Estimates for ideal, clean interfaces

Q: What does ML-predicted r2SCAN+rVV10 give for a film of P42/nmc zirconia(101) on Pnma thorium disulfide (011)?
A: The work of separation is 1.21 J/m².